Estimated by a model fitted to DFT

hexagonal Pd2Ge (10-10)/orthorhombic Ni3B (001) stack; ML-predicted r²SCAN+rVV10; work per unit area to separate the interface into two free surfaces 3.69 J/m2
tetragonal AlInAs2 (100) [zincblende (110)]/orthorhombic Sr2GeSe4 (100) stack; ML-predicted r²SCAN+rVV10; work per unit area to separate the interface into two free surfaces 0.6 J/m2
orthorhombic Pd7Se4 (010)/trigonal SrMg2N2 (10-11) stack; ML-predicted r²SCAN+rVV10 (remark: this method failed a lab check: work of separation); work per unit area to separate the interface into two free surfaces 1.42 J/m2
tetragonal Nb21S8 (110)/monoclinic Zn2V2O7 (110) stack; ML-predicted r²SCAN+rVV10 (remark: this method failed a lab check: work of separation); work per unit area to separate the interface into two free surfaces 2.99 J/m2